Machine-learning estimates for real and hypothetical materials (not simulated directly).

ML-r2SCAN run on Ti-Cu-Zn compound Ti4CuZn3 (space group P4/mmm) (remark: probably metallic, and in good metals electrons carry most of the heat) finished: amorphous limit of the lattice thermal conductivity = 1.07 W/(m K)
ML-HSE06 run on lithium actinium bismuth oxide Li8AcBi2O8 (space group C2) finished: electronic polarizability = 30.0 Å³ per formula unit
ML-r2SCAN run on Gd2HfTaB4AsC3 (space group P-3m1) finished: solar-weighted absorptance of an optically thick sample = 50.2 %
ML-r2SCAN run on Ba-Ca-Al-Zn compound BaCa2Al4Zn2 (space group C2/m) finished: highest plasma frequency ωp in any direction = 3.96 eV
ML-r2SCAN run on K2Ba10Lu4O18(O2) (space group P4/m) finished: magnetization M = 0.083 Bohr magnetons per atom
ML-r²SCAN+rVV10 run on Sr2Ca3Pu5Al12Zn8 (space group Cmmm) finished: mass per unit volume = 5.96 g/cm3
ML-r2SCAN run on Ca-Pt-Mg-Sn compound Ca2Pt3Mg4Sn (space group P-4m2) finished: predicted band gap including spin-orbit coupling = 0.00 eV
ML-r2SCAN run on Ta-Ti-In compound Ta4Ti3In (space group P-421m) finished: imaginary dielectric function ε2 (interband only) at 3 eV = 15.9